compound  space group  system  functional  remark  result
Sr3Sc2O6  I4/mmm  -  ML-r²SCAN  -  electron effective mass m* 1.09 m_0
silver copper oxide AgCu2O4  R-3m  (0001) facet  an ML model of the study of adsorption in HSE06+D4 (starting from r2SCAN+rVV10's structures)  -  ΔE_ads of S (HSE06-D4) 0.72 eV
Ca5As3F  I4/mcm  -  ML-r²SCAN  -  formation energy per atom -1.85 eV per atom
K2O(110)/Ag3PS4(100) heterojunction, lattice match 2  -  -  ML-r2SCAN+rVV10 with HSE06 band edges  -  VBM of K2O relative to Ag3PS4 0.77 eV
barium radium silver telluride Ba3RaAg8Te8  Pnnm  -  ML-r2SCAN+rVV10  -  G 17.2 GPa
bilayer CdSn2O2Cl2  -  -  ML-r2SCAN+rVV10  this method failed a lab check  W_sep 0.337 J m⁻²
Ba0.5Sr0.5ZrO3/K0.5Ag0.5Ta0.5Sb0.5O3 on PbTiO3(001)  -  -  an ML model of a dielectric-dependent hybrid with spin–orbit coupling  this method failed a lab check  VBM of Ba0.5Sr0.5ZrO3 relative to K0.5Ag0.5Ta0.5Sb0.5O3 -0.17 eV
BaHfN2(001)/Mg2NF(001) heterojunction  -  -  ML-r2SCAN+rVV10 with HSE06 band edges  -  VBM of BaHfN2 relative to Mg2NF 0.58 eV
crystalline ZrC on amorphous ZrO2  -  -  ML-r²SCAN  a learned potential made the glass  rigid work of separation 2.08 J m⁻²
gallium aluminum fluoride GaAlF6  R-3  O on the F site  ML-HSE  further charges may be stable  (0/−) charge transition level above the VBM 4.97 eV
Na2Co3NbO8  P21/m  -  ML-r2SCAN+U  -  formation energy per atom -1.85 eV per atom
Hf2Na6O18Te3Zr  Imm2  -  ML-r²SCAN  -  estimated bandgap energy 2.71 eV
As3Ge17In10  P-31c  -  ML-r2SCAN+rVV10  -  G 31.4 GPa
Si22.4Al7.1Y6O64.5 glass  -  -  ML-r²SCAN  a learned potential made the glass  estimated band gap Eg including band-tail states 4.71 eV
Ba-Tc-Au compound BaTc4Au  F-43m  -  ML-r²SCAN  -  formation energy per atom 0.26 eV per atom
Y17.2Mg11.2Ti7.6Si4O60.1 glass  -  -  ML-HSE  a learned potential made the glass  estimated band gap Eg including band-tail states 4.66 eV
Zr-Sr-Al compound ZrSrAl5  P4/mmm  (112) facet  an ML model of the study of adsorption in HSE06+D4 (starting from r2SCAN's structures)  -  ΔE_ads of S (HSE06-D4) -2.65 eV
KF(100)/FeP2(101) heterojunction  -  -  ML-r2SCAN+rVV10 with HSE06 band edges  -  VBM of KF relative to FeP2 -3.45 eV
La–Ca–O–N glass (45 at.% La, 2.4 at.% Ca, 17.9 at.% O and 34.7 at.% N)  -  -  ML-r2SCAN with HSE06's shift  a learned potential made the glass; this method failed a lab check  estimated E_Tauc 2.49 eV
BeCdO4Si  Pnma  -  ML-HSE  -  estimated bandgap energy 4.93 eV
FMnO4Se  C2/c  -  ML-HSE  -  estimated bandgap energy 3.00 eV
Sr3InRhO6  R-3c  Li on Sr's site  ML-r2SCAN with HSE06 band edges  further charges may be stable  (0/−) charge transition level above the VBM 0.93 eV
HgSi6ON8  Imm2  (100) surface  ML-r²SCAN  -  γ_surf 1.99 J m⁻²
Br2F4GeRb2  I4/mmm  -  ML-r2SCAN+rVV10  -  valence-band hole effective mass 2.72 m_0